Mg2Cd3Se5 in I4/mmm, Se migration by the interstitial mechanism, path: the easiest; ML-r²SCAN+rVV10 on a learned potential's paths; migration energy: 0.26 eV
Ba5Sb4 in Cmce, C on Sb's site, in the growth that favours it most; ML-r²SCAN+rVV10 with HSE06 band edges (remark: further charges may be stable); formation energy (E_F = E_g/2): 3.86 eV
LaHfNbS6 in P212121; ML-HSE06; high-frequency dielectric constant ε_∞: 9.0
In0.5625Ga0.4375As/ZnSe0.6875Te0.3125 grown on GaAs(001); ML-HSE06 + SOC (remark: this method failed a lab check); conduction-band edge of ZnSe0.6875Te0.3125 above that of In0.5625Ga0.4375As: 0.68 eV